Estimates from a network trained on simulations (not first-principles results).

ML-r²SCAN with hybrid band edges predicts that a-Tm0.7Sc0.3O1.5 on top of InGaAs2 (remark: a learned potential made the glass; this method failed a lab check; 4f levels left out) has an Ec(insulator) - Ec(semiconductor) of 2.76 eV.